Estimated by a model fitted to DFT

HfZrO4 (space group Pc), complex of arsenic replacing a zirconium atom and a titanium atom occupying a hafnium site, an ordered alloy by ML-HSE06 (remark: shallow levels aren't counted) → energy of the -4/-5 transition above the valence band top 5.47 eV
2H-WSe2 (space group P63/mmc), phosphorus at a selenium site beside a boron atom occupying a tungsten site by ML-HSE06 (remark: shallow levels aren't counted) → thermodynamic charge transition level (-1/-2) from the valence band 0.78 eV